{"compound": "Ti₆Hf₂Zn", "space_group": "C2/m", "method": "ML-r²SCAN", "bulk modulus B0 [GPa]": 108}
{"compound": "CoSrH₅", "space_group": "P2₁/c", "method": "ML-r2SCAN+U", "remark": "without LO-TO splitting", "highest Γ-point phonon frequency [cm-1]": 2010}
{"compound": "PtS (112) with an orthorhombic SrZrO₃ (010) overlayer", "method": "ML-r2SCAN+rVV10 with HSE06 band edges", "VBM of SrZrO₃ relative to PtS [eV]": -1.95}
{"compound": "CaPdO₃", "space_group": "P6₃mc", "method": "ML-r²SCAN", "bulk modulus B0 [GPa]": 91}
{"compound": "Bi₃Ir₂Se₃S₆", "space_group": "Cm", "method": "ML-G0W0 with spin-orbit coupling", "estimated band gap Eg [eV]": 0.43}
{"compound": "C₃₂H₃₆N₂", "space_group": "P1̄", "method": "ML-r2SCAN+rVV10", "estimated band gap Eg [eV]": 2.43}
{"compound": "(105) NaBiTe₂ surface", "space_group": "I4₁/amd", "method": "ML-r2SCAN+rVV10", "surface formation energy [J/m2]": 0.36}
{"compound": "YScI2", "space_group": "Amm2", "method": "ML-GGA-PBEsol", "room-temperature resistivity [μΩ-cm]": 118}
{"compound": "L21 TbCu₂In", "method": "ML-r²SCAN", "shear modulus G [GPa]": 42.8}
{"compound": "rhombohedral GeTe (112̄0)/Bi₂Sn₂O₇ (110)", "method": "ML-r2SCAN+rVV10", "remark": "this method failed a lab check", "work of separation [J/m2]": 0.51}
{"compound": "amorphous germanium-antimony-sulfur (44 at.% Ge, 10 at.% Sb and 46 at.% S)", "method": "ML-HSE", "remark": "a learned potential made the glass", "estimated band gap Eg excluding band-tail states [eV]": 1.84}
{"compound": "a-SiCN:H (35 at.% Si, 20 at.% C, 27 at.% N and 18 at.% H, density 2.119 g/cm³)", "method": "ML-r2SCAN+rVV10", "remark": "a learned potential made the glass", "Young modulus [GPa]": 130}
{"compound": "amorphous Al51Co49 oxide", "method": "ML-r2SCAN+rVV10", "remark": "a learned potential made the glass", "density [g/cc]": 4.22}
{"compound": "Zn0.4375Cd0.5625Se/In0.8125Al0.1875P on GaAs(110)", "method": "ML-HSE06+SOC", "remark": "this method failed a lab check", "CBM of In₀.₈₁₂₅Al₀.₁₈₇₅P relative to Zn₀.₄₃₇₅Cd₀.₅₆₂₅Se [eV]": 0.43}
{"compound": "ML ZrS₃ supported on Cu (110)", "method": "ML-r2SCAN+rVV10", "unrelaxed work of separation W_sep [J/m2]": 1.98}
{"compound": "Be₅Au/N-terminated diamond (111)", "method": "ML-r2SCAN with HSE06 band edges", "remark": "this method failed a lab check", "Schottky barrier height for electrons [eV]": 0.99}
{"compound": "(211) ZnNi surface", "space_group": "Pm3̄m", "method": "ML-r²SCAN", "work function Φ [eV]": 4.46}
{"compound": "AlGe", "space_group": "P4/mmm", "method": "ML-r²SCAN", "average linear thermal expansivity at T = 300 K [ppm/°C]": 20.2}
{"compound": "Ga₈Ni₃PdRh", "space_group": "Cmmm", "method": "ML-r²SCAN", "E_form [eV atom⁻¹]": -0.40}
{"compound": "Mg₄HgS₅", "space_group": "P3m1", "method": "ML-r2SCAN, quasi-harmonic to first order", "αV/3 at 300 K (r2SCAN) [ppm/°C]": 5.1}
{"compound": "Bi₄As₃Se", "space_group": "P6̄m2", "method": "ML-r2SCAN+rVV10", "plasma energy [eV]": 5.22}
{"compound": "Ba3Pt on amorphous SiO2", "method": "ML-r²SCAN", "remark": "a learned potential made the glass; this method failed a lab check", "effective work function of the metal on the dielectric [eV]": 2.79}
{"compound": "Zr₂₄CoW₇N₄₈", "space_group": "Cm", "method": "ML-r²SCAN", "E_form [eV atom⁻¹]": -1.36}
{"compound": "RbS4", "space_group": "P21/c", "system": "(001) surface", "method": "ML-r²SCAN", "ionization potential [eV]": 4.49}
{"compound": "melt-quenched amorphous Y-Al-Si-O (cation ratio Y:Al:Si = 48:46:6)", "method": "ML-HSE", "remark": "a learned potential made the glass", "estimated gap with tail states [eV]": 5.23}
{"compound": "SmY₃H₈Br₄O₈", "space_group": "C2/c", "system": "for T = 300 K", "method": "ML-r²SCAN", "phonon thermal conductivity of the isotopically pure crystal [W/(m·K)]": 1.51}
{"compound": "TiO₂ (101) (P4₂/mnm) with a CsF (100) overlayer", "method": "ML-r2SCAN+rVV10 with HSE06 band edges", "VBM of CsF relative to TiO₂ [eV]": -0.93}
{"compound": "Cs₃InSb₂", "space_group": "Pnma", "method": "ML-HSEsol", "estimated band gap Eg [eV]": 1.14}
{"compound": "bcc Mo", "system": "Zr in dilute solid solution", "method": "ML-r²SCAN", "solution energy relative to the elemental solute [eV]": -0.18}
{"compound": "monolayer phosphorene on Ti2CCl2", "method": "ML-r2SCAN+rVV10", "unrelaxed work of separation W_sep [J/m2]": 0.26}
{"compound": "Ti4GaGe7", "space_group": "I-4m2", "method": "ML-r²SCAN", "plasma energy [eV]": 2.37}
{"compound": "LaB6 on AlGaN2(000-1)", "method": "ML-r²SCAN", "specific interface energy γi [J/m2]": 1.65}